* Tl₇Al₂LiF₁₆ in #15: ML-r²SCAN + spin-orbit coupling conduction-band spin splitting 0.0 meV
* Co3RuIr4 in P4/mmm: ML-DFT (r2SCAN) imaginary part of the interband dielectric function at 5 eV 6.08
* CdScCsTe₃ in #63: ML-r²SCAN+rVV10 and r²SCAN IR intensity summed over all modes 1318 km/mol
* Cu₄AlBe₇La₈Si₄ in #186: ML-DFT (r2SCAN) absolute value of the spin polarization at E_F 7.3 %
* Ba3BRhO6 in R-3c, at 300 K: ML-DFT (r2SCAN) median phonon MFP for thermal transport 30.9 nm
* Fe4Pt2C in Cmmm: ML-DFT (r2SCAN) net spin moment 1.692 μB per atom
* BaSiO₃(001) (P2₁2₁2₁)/SiC(110) (F4̄3m) interface: ML-r²SCAN+rVV10 with HSE06 band edges band offset CBM(BaSiO₃) − CBM(SiC) 1.33 eV
* MgErCsTe₃ in #63: ML-r²SCAN+rVV10 and r²SCAN IR intensity summed over all modes 944 km/mol